ML-r²SCAN+D3 gives amorphous Si11Te8Se81 (remark: a learned potential made the glass) a predicted gap without tail states of 1.60 eV.
ML-HSE gives amorphous Sb79Sc21 oxide (remark: a learned potential made the glass) a predicted gap with tail states of 3.69 eV.
ML-HSE predicts that amorphous Ge28Si15Sb17S40 (remark: a learned potential made the glass) has a predicted gap without tail states of 1.86 eV.
ML-HSE predicts that a-Al–La–Si–O (26.1 at.% Al, 11.1 at.% La, 2.4 at.% Si and 60.5 at.% O) (remark: a learned potential made the glass) has a predicted gap with tail states of 5.33 eV.
ML-HSE gives a-Al–Si–La–Y–O (15.6 at.% Al, 9.5 at.% Si, 6.9 at.% La, 6.1 at.% Y and 61.9 at.% O) (remark: a learned potential made the glass) a predicted gap with tail states of 5.55 eV.
ML-HSE gives a-Si–La–Ta–O–N (17.7 at.% Si, 16.5 at.% La, 5.1 at.% Ta, 36.4 at.% O and 24.3 at.% N) (remark: a learned potential made the glass) a predicted gap with tail states of 3.87 eV.
ML-r²SCAN+D3 predicts that amorphous Si33Ga13Se54 (remark: a learned potential made the glass) has a predicted gap without tail states of 1.96 eV.
ML-HSE gives amorphous Si52Al48 oxynitride with 33% N (remark: a learned potential made the glass) a predicted gap with tail states of 4.45 eV.
ML-HSE gives amorphous Ge23Ga8Se33Te36 (remark: a learned potential made the glass) a predicted gap without tail states of 1.58 eV.
ML-r²SCAN predicts that a-Si–La–O–N (28.7 at.% Si, 6.7 at.% La, 58.8 at.% O and 5.8 at.% N) (remark: a learned potential made the glass) has a predicted gap with tail states of 3.81 eV.
ML-HSE predicts that amorphous Ge31As14Se35S20 (remark: a learned potential made the glass) has a predicted gap without tail states of 2.15 eV.
ML-r²SCAN+D3 gives non-crystalline gallium-arsenic-sulfur (7 at.% Ga, 55 at.% As and 38 at.% S) (remark: a learned potential made the glass) a predicted gap without tail states of 1.55 eV.
ML-HSE predicts that amorphous As21Sb10Te69 (remark: a learned potential made the glass) has a predicted gap without tail states of 1.19 eV.
ML-r²SCAN predicts that amorphous Al43Si40Sc17 oxynitride with 36% N (remark: a learned potential made the glass) has a predicted gap with tail states of 3.10 eV.
ML-r²SCAN gives amorphous Si61Al25Ta14 oxynitride with 10% N (remark: a learned potential made the glass) a predicted gap with tail states of 3.18 eV.
ML-r²SCAN predicts that amorphous Si60Al21Ta19 oxynitride with 10% N (remark: a learned potential made the glass) has a predicted gap with tail states of 3.09 eV.
ML-r²SCAN+D3 predicts that a-SbTeSe (atomic ratio Sb:Te:Se = 31:16:53) (remark: a learned potential made the glass) has a predicted gap without tail states of 1.05 eV.
ML-HSE gives a-Si–Al–O (31.6 at.% Si, 2 at.% Al and 66.3 at.% O) (remark: a learned potential made the glass) a predicted gap with tail states of 6.26 eV.
ML-HSE predicts that amorphous Si46Co45Ti9 oxide (remark: a learned potential made the glass) has a predicted gap with tail states of 4.37 eV.
ML-r²SCAN predicts that a-Si–Sr–Al–Ti–O–N (13.7 at.% Si, 13.7 at.% Sr, 11.1 at.% Al, 4.3 at.% Ti, 38.9 at.% O and 18.3 at.% N) (remark: a learned potential made the glass) has a predicted gap with tail states of 2.66 eV.
ML-r²SCAN predicts that amorphous Si76La24 oxynitride with 20% N (remark: a learned potential made the glass) has a predicted gap with tail states of 3.54 eV.
ML-r²SCAN+D3 predicts that a-GeAsTeS (atomic ratio Ge:As:Te:S = 12:8:37:43) (remark: a learned potential made the glass) has a predicted gap without tail states of 1.37 eV.
ML-r²SCAN+D3 gives amorphous As47Ga7Se46 (remark: a learned potential made the glass) a predicted gap without tail states of 1.53 eV.
ML-HSE predicts that a-Si–Sr–O (32.4 at.% Si, 1.4 at.% Sr and 66.2 at.% O) (remark: a learned potential made the glass) has a predicted gap with tail states of 5.88 eV.
ML-HSE gives a-Si–Mg–La–O (26.3 at.% Si, 8.8 at.% Mg, 1.5 at.% La and 63.5 at.% O) (remark: a learned potential made the glass) a predicted gap with tail states of 5.60 eV.
ML-r²SCAN gives a-Ge–Mg–O (29.1 at.% Ge, 6.4 at.% Mg and 64.5 at.% O) (remark: a learned potential made the glass) a predicted gap with tail states of 3.43 eV.
ML-r²SCAN+D3 predicts that a-AlSbSe (atomic ratio Al:Sb:Se = 6:10:84) (remark: a learned potential made the glass) has a predicted gap without tail states of 1.30 eV.
ML-r²SCAN+D3 gives a-SiSbSe (atomic ratio Si:Sb:Se = 39:10:51) (remark: a learned potential made the glass) a predicted gap without tail states of 1.80 eV.
ML-HSE gives a-Mg–Si–O (22.4 at.% Mg, 18.4 at.% Si and 59.2 at.% O) (remark: a learned potential made the glass) a predicted gap with tail states of 5.33 eV.
ML-r²SCAN+D3 gives a-GaSiTeSe (atomic ratio Ga:Si:Te:Se = 8:6:32:54) (remark: a learned potential made the glass) a predicted gap without tail states of 1.15 eV.
ML-r²SCAN+D3 gives a-GaSiS (atomic ratio Ga:Si:S = 7:5:88) (remark: a learned potential made the glass) a predicted gap without tail states of 2.12 eV.
ML-HSE gives amorphous Sb68Al32 oxide (remark: a learned potential made the glass) a predicted gap with tail states of 3.70 eV.